Estimates for ideal, clean interfaces

Formula & Theory & Remark & Result \\
\hline
AlP(110)/InI(001) junction & surrogate r2SCAN+rVV10 & - & work of interfacial separation 0.5 J/m² \\
TmAu(110)/PdGa(110) junction & surrogate r2SCAN+rVV10 & - & work of interfacial separation 2.9 J/m² \\
In$_{4}$Te$_{3}$(010)/Cu$_{2}$CdGeTe$_{4}$(001) junction & surrogate r2SCAN+rVV10 & - & work of interfacial separation 0.3 J/m² \\
PdCu$_{3}$(110)/SiO$_{2}$(110) [I$\bar{4}$2d] junction & surrogate r2SCAN+rVV10 & this method failed a lab check: work of separation & work of interfacial separation 1.5 J/m² \\
Fd-3m PrMg2(111) on P-6m2 WC(10-11) & surrogate r2SCAN+rVV10 & - & work of interfacial separation 3.1 J/m² \\
Hf$_{2}$Si(101)/Rb$_{2}$O(111) junction & surrogate r2SCAN+rVV10 & this method failed a lab check: work of separation & work of interfacial separation 1.5 J/m² \\
Ti$_{2}$C(111)/HfMo$_{2}$(111) junction & surrogate r2SCAN+rVV10 & - & work of interfacial separation 5.7 J/m² \\
Au(110)/Zr$_{3}$GeO$_{8}$(101) junction & surrogate r2SCAN+rVV10 & this method failed a lab check: work of separation & work of interfacial separation 1 J/m² \\
MnPd(101)/ZrGeTe$_{4}$(010) junction & surrogate r2SCAN+rVV10 & this method failed a lab check: work of separation & work of interfacial separation 1.3 J/m² \\
ZrTe$_{3}$(001)/hexagonal La(0001) junction & surrogate r2SCAN+rVV10 & - & work of interfacial separation 2 J/m² \\
Pm-3n Nb3Pt(110) on I4/mmm In(110) & surrogate r2SCAN+rVV10 & - & work of interfacial separation 3 J/m² \\
CuPd(110)/Al-terminated 211 MAX-structured Ta$_{2}$AlC(0001) interface & surrogate r2SCAN+rVV10 & this method has passed no lab check, and failed one on pairs that react & work of separation (WoS) 4.2 J/m² \\